Machine-learning estimates, not calculations

When fluorine replacing oxygen paired with tungsten replacing yttrium in C-type yttria is calculated with ML-HSE06 hybrid DFT (remark: shallow levels aren't counted), the (2+/3+) level relative to the valence band maximum is 2.69 eV.